Crystal & Space group & Theory & Remark & Highest Γ-point phonon frequency [cm⁻¹] \\
\hline
LaScC$_2$ & No. 14 & ML-r²SCAN & without LO-TO splitting & 1232 \\